Learned estimates of DFT results for materials that may not exist (not simulated directly):

[ML-r2SCAN with hybrid band edges] Zr0.7Nb0.3O2.15 deposited on single-layer WS2 (remark: a learned potential made the glass; this method failed a lab check): CBM of Zr0.7Nb0.3O2.15 relative to WS2 = 0.70 eV
[ML-r2SCAN meta-GGA] Er2FeCo2 (Immm): enthalpy of formation = -0.13 eV/atom
[ML-r2SCAN+rVV10 with HSE06 band edges] Nb(110) on Ga2O3(11−20) (corundum structure): E_c − E_F at the interface = 0.30 eV
[ML-r2SCAN+U] NiAl2O4 (P4122), (100) surface, from the bulk band edges: ionization potential = 6.32 eV